Surrogate-model predictions

At the ML-predicted r²SCAN+rVV10 level, orthorhombic Sr2PdO3(001) with a C49 ZrSi2(021) overlayer (remark: this method failed a lab check: work of separation) shows a separation work of 1.27 J m⁻².

At the ML-predicted r²SCAN+rVV10 level, hexagonal Ho(10-10) with a hexagonal Ta2AlC(0001) overlayer shows a separation work of 3.64 J m⁻².

According to ML-predicted r²SCAN+rVV10, tetragonal K2HgO2(001) with a hexagonal SrP(10-10) overlayer has a separation work of 0.52 J m⁻².

At the ML-predicted r²SCAN+rVV10 level, tetragonal TlInSe2(211) with a cubic TiN(100) overlayer (remark: this method failed a lab check: work of separation) shows a separation work of 0.69 J m⁻².

According to ML-predicted r²SCAN+rVV10, Pm-3m LaZn(110) on F-43m ScNiBi(110) (remark: this method failed a lab check: work of separation) has a separation work of 1.97 J m⁻².

According to ML-predicted r²SCAN+rVV10, tetragonal Ba2SnO4(001) with a monoclinic As2Se3(010) overlayer has a separation work of 0.42 J m⁻².

According to ML-predicted r²SCAN+rVV10, rock-salt LuN(100) with a trigonal SiO2(01-11) overlayer has a separation work of 2 J m⁻².

According to ML-predicted r²SCAN+rVV10, Fd-3m Bi2Ru2O7(100) on Pna21 CdP2(010) (remark: this method failed a lab check: work of separation) has a separation work of 1.37 J m⁻².

At the ML-predicted r²SCAN+rVV10 level, cubic YZn(110) with a tetragonal Ni3P(110) overlayer shows a separation work of 2.97 J m⁻².

At the ML-predicted r²SCAN+rVV10 level, Fm-3m Ir(111) on Pm-3m TbZn(111) shows a separation work of 4.29 J m⁻².

According to ML-predicted r²SCAN+rVV10, rhombohedral GaF3(0001) with an orthorhombic KO(111) overlayer has a separation work of 0.92 J m⁻².

At the ML-predicted r²SCAN+rVV10 level, cubic LaCd(110) with a body-centered tetragonal In(110) overlayer shows a separation work of 1.73 J m⁻².